# Surrogate-model predictions for known or invented materials

With ML-r2SCAN+rVV10, we obtain for monolayer ZrSe2 on Zr(0001) a rigid work of separation of 2.46 J/m².
With ML-r2SCAN, we obtain for tetragonal Tl2AgPdF6 (I4/m, #87) an E_form of -1.66 eV atom⁻¹.